ScInZn [P3m1]
functional: ML-DFT-r2SCAN
minimum plasma frequency: 2.84 eV

Sr₅Mg₄In₄ [I4/m]
functional: ML-DFT-r2SCAN
minimum plasma frequency: 2.22 eV

Al₄Co₃ [P6/mmm]
functional: ML-DFT-r2SCAN
minimum plasma frequency: 2.78 eV

Mg₂PdPt [P2₁]
functional: ML-DFT-r2SCAN
minimum plasma frequency: 4.80 eV

Sc2HfCo3 [P4/mmm]
functional: ML-DFT-r2SCAN
minimum plasma frequency: 4.21 eV

Sb₂RhGa [R3m]
functional: ML-r2SCAN+rVV10
minimum plasma frequency: 4.52 eV

Zr₂AsPS₂ [Imm2]
functional: ML-DFT-r2SCAN
minimum plasma frequency: 0.73 eV

Mg2InN [R-3m]
functional: ML-DFT-r2SCAN
minimum plasma frequency: 1.52 eV

FePd₃In₂ [Cmmm]
functional: ML-DFT-r2SCAN
minimum plasma frequency: 3.57 eV

ZnCuGaAl [Cmme]
functional: ML-DFT-r2SCAN
minimum plasma frequency: 6.53 eV

SrPdAlSi₂ [I4̄m2]
functional: ML-DFT-r2SCAN
minimum plasma frequency: 3.80 eV

KMo₁₄Sb₄ [P4/m]
functional: ML-DFT-r2SCAN
minimum plasma frequency: 1.62 eV

Sr₂AuAl₇ [P4̄m2]
functional: ML-DFT-r2SCAN
minimum plasma frequency: 2.14 eV

HfGe2 [Cmcm]
functional: ML-DFT-r2SCAN
minimum plasma frequency: 2.57 eV

Zr₂GaSi₃ [Amm2]
functional: ML-DFT-r2SCAN
minimum plasma frequency: 2.81 eV

Cr₃C₂ (chrome carbide) [R3̄c]
functional: ML-DFT-r2SCAN
minimum plasma frequency: 1.83 eV